* Pm-3n Mo3Ga(100) on I4/mmm Sr2ZnN2(001): ML-r2SCAN+rVV10 with HSE06 band edges (remark: this method failed a lab check) n-type barrier height 0.40 eV